Estimated by a model fitted to DFT

o-HfO2 (space group Pca2_1), pair made of substitutional barium on the hafnium site and interstitial iron (Ba_Hf–Fe_i) | estimated hybrid DFT (HSE06) (remark: shallow levels aren't counted) | (2-/4-) transition level above the valence band 5.64 eV
ordered Hf0.5Zr0.5O2 (space group Pc), pair made of substitutional lanthanum on the zirconium site and a zirconium-site vacancy (La_Zr–V_Zr), ordered alloy phase | surrogate hybrid DFT (HSE06) (remark: shallow levels aren't counted) | (1-/2-) double acceptor level above the valence band 1.84 eV